Estimates for ideal, clean interfaces

When Pnma platinum monogermanide (001) with an I4/mcm Pt₃Ge(112) overlayer is calculated with estimated r2SCAN+rVV10, the ideal work of separation is 2.8 J/m².
We ran estimated r2SCAN+rVV10 on Pnma tin selenide (100) with a Pmmn ruthenium diboride (100) overlayer (remark: this method failed a lab check: work of separation) and found that its ideal work of separation is 1.3 J/m².
We ran estimated r2SCAN+rVV10 on Pm-3m barium zirconate (100) with a Pn-3m SiC₂N₄(100) overlayer and found that its ideal work of separation is 1.1 J/m².
We ran estimated r2SCAN+rVV10 on Cmce BaSiN₂(010) with a P-6m2 tungsten carbide (10-11) overlayer (remark: this method failed a lab check: work of separation) and found that its ideal work of separation is 1.3 J/m².
When Pm-3m TmTl(110) on F-43m Li2AgSb(110) is calculated with estimated r2SCAN+rVV10 (remark: this method failed a lab check: work of separation), the ideal work of separation is 1.4 J/m².
When Fm-3m barium selenide (100) with a C2/m scandium disilicate (010) overlayer is calculated with estimated r2SCAN+rVV10, the ideal work of separation is 0.8 J/m².
We ran estimated r2SCAN+rVV10 on P6₃/mcm Y₅Si₃(0001) with a Fm-3m actinium dihydride (111) overlayer and found that its ideal work of separation is 1.4 J/m².
We ran estimated r2SCAN+rVV10 on P-1 HZO(101) [baddeleyite (-101)] with a C2/m niobium diarsenide (20-1) overlayer (remark: this method failed a lab check: work of separation) and found that its ideal work of separation is 1.3 J/m².
We ran estimated r2SCAN+rVV10 on Fd-3m LaRu₂(100) with a Pm-3m CoGa(110) overlayer and found that its ideal work of separation is 3.1 J/m².
When Pnma calcium stannate (010) with a Fm-3m copper(100) overlayer is calculated with estimated r2SCAN+rVV10 (remark: this method failed a lab check: work of separation), the ideal work of separation is 1.8 J/m².
We ran estimated r2SCAN+rVV10 on Cmcm vanadium monoboride (010) with an I4/mmm molybdenum disilicide (001) overlayer and found that its ideal work of separation is 4.5 J/m².
When I4/m Zr₅Te₄(100) with a Pm-3m LuMg(100) overlayer is calculated with estimated r2SCAN+rVV10, the ideal work of separation is 1.3 J/m².